| crystal | space group | functional | TD derived from the average phonon frequency [K] |
|---|---|---|---|
| cubic MgSnB2Mo2Au | F-43m | ML-DFT-r2SCAN | 530 |
| orthorhombic CuMg3Sn2S8 | Imm2 | ML-DFT-r2SCAN | 414 |
| rhombohedral CoAsF6 | R-3 | ML-r²SCAN+U | 609 |
| orthorhombic Cr2InMoPd11 | Pnma | ML-DFT-r2SCAN | 280 |
| tetragonal PdCuAu6 | P4/mmm | ML-DFT-r2SCAN | 185 |
| orthorhombic B2O3 | Pbcn | ML-r²SCAN+U | 1418 |
| monoclinic HfTeO | C2/m | ML-r²SCAN+rVV10 | 430 |
| monoclinic SrNbF7 | P2_1/m | ML-DFT-r2SCAN | 554 |
| CaSn2S3 | Pmc21 | ML-r²SCAN+rVV10 | 305 |
| tetragonal spinel CuCr2O4 | - | ML-r²SCAN+U | 741 |
| monoclinic Cs3KY3LuO8 | C2/c | ML-r²SCAN+rVV10 | 468 |
| tetragonal Cu15Ni6Ru4 | I-42m | ML-DFT-r2SCAN | 349 |
| Cu2PdSe12Br4F5 | C2/c | ML-r²SCAN+rVV10 | 313 |
| TiRuIrGe | F-43m | ML-DFT-r2SCAN | 339 |
| triclinic K8NaV16Ag7O48 | P-1 | ML-DFT-r2SCAN | 669 |
| monoclinic MgRuO4 | P2_1/c | ML-DFT-r2SCAN | 743 |
| hexagonal Sc3MgAlS7 | P6_3 | ML-DFT-r2SCAN | 461 |
| orthorhombic NiRe2O8 | I2_12_12_1 | ML-r²SCAN+U | 767 |
| Ca4Ta2O9 | P-3c1 | ML-r²SCAN+U | 660 |
| orthorhombic TiW | Amm2 | ML-DFT-r2SCAN | 338 |
| trigonal Ba4O3(OH)2 | P-3m1 | ML-DFT-r2SCAN | 789 |
| triclinic Cu(IO3)2 | P-1 | ML-r²SCAN+rVV10 | 654 |
| monoclinic Zn2InFe4Ge5N11 | P2_1/c | ML-DFT-r2SCAN | 721 |
| K2Rb2SiO4 | P21/m | ML-r²SCAN+rVV10 | 557 |